KPr4SnC2NO11 (P2) was studied in ML-r²SCAN + SOC, where its conduction spin splitting equals 0 meV.
Within ML-r²SCAN + SOC, Ag2Sr7As8I6 (No. 12) is found to have a conduction spin splitting of 0 meV.
Within ML-r²SCAN + SOC, Fr4Pa3Te4PO24 (No. 8) is found to have a conduction spin splitting of 1 meV.
PaHI6 (P-1) was studied in ML-r²SCAN + SOC, where its conduction spin splitting equals 0 meV.
Within ML-r²SCAN + SOC, BaNi(TeO3)I2 (No. 62) is found to have a conduction spin splitting of 0 meV.
Within ML-r²SCAN + SOC, Cs2GeTe4 (No. 62) is found to have a conduction spin splitting of 0 meV.
Within ML-r²SCAN + SOC, Rb6Ca3Cd2SnF18 (Pmc21) is found to have a conduction spin splitting of 0 meV.
Within ML-r²SCAN + SOC, LiScHfS4 (No. 74) is found to have a conduction spin splitting of 0 meV.
KTl2As3Se6 (C2) was studied in ML-r²SCAN + SOC, where its conduction spin splitting equals 37 meV.
Cs2SrHgCl6 (No. 225) was studied in ML-r²SCAN + SOC, where its conduction spin splitting equals 0 meV.
Within ML-r²SCAN + SOC, La2NbP5I2O23 (No. 2) is found to have a conduction spin splitting of 0 meV.
Within ML-r²SCAN + SOC, NaW2O5(AsO4) (No. 19) is found to have a conduction spin splitting of 2 meV.
Within ML-r²SCAN + SOC, KSrLaF6 (No. 163) is found to have a conduction spin splitting of 0 meV.
Ga7InAs8 (F-43m) was studied in ML-r²SCAN + SOC, where its conduction spin splitting equals 0 meV.
Within ML-r²SCAN + SOC, C13H12N4O (P-1) is found to have a conduction spin splitting of 0 meV.
Within ML-r²SCAN + SOC, Mn2SnTe3 (Cc) is found to have a conduction spin splitting of 21 meV.